README: all listed values are machine-learned estimates of what the stated method would give and should not be cited as calculations or measurements. Some random noise has been added.

The table lists the estimated HSE06 neutral-interstitial binding energy for the complex formed when interstitial O joins the Zn3V cluster in Si (Fd-3m) as about 2.43 eV.
Here the complex binding energy (sum of the two neutral formation energies minus that of the neutral pair) for Se substituting for Si directly beside one Hf atom in an interstitial position in SiGe is given by estimated HSE06 as about 1.2 eV.
The binding energy for Li substituting for Si paired with Be at a site normally held by Si at nearest-neighbour distance in silicon (remark: all defects neutral), according to estimated HSE06, is about 1.9 eV.
If you need the sequential binding energy (energy with which the preformed neutral cluster holds one further neutral interstitial) for an interstitial N atom attached to a monovacancy with four Ge substituted in its first shell in silicon, estimated HSE06 gives 3.3 eV.
Within estimated HSE06, the trap binding energy (last interstitial only, all species neutral, positive if trapped) for an extra Ru atom between lattice sites bound to a cluster of two Ga substituted next to a vacancy in Ge (Fd-3m) comes to 3.3 eV.
Entry for one Mn atom in place of a host Si atom as a nearest neighbour of one Zr atom in place of a host Si atom in SiGe, ordered as zinc blende (the real alloy is random) (remark: all defects neutral): estimated HSE06 pair binding energy = about 0.84 eV.
Estimated HSE06 puts the defect-pair binding energy (all species neutral, positive for attraction) for the Fe interstitial in the first coordination shell of C at a site normally held by Ge in Ge at 1.6 eV.
Note that the estimated HSE06 sequential binding energy (energy with which the preformed neutral cluster holds one further neutral interstitial) for the defect in germanium made by adding the C interstitial to a vacancy decorated with four As on adjacent substitutional sites is 0.5 eV.
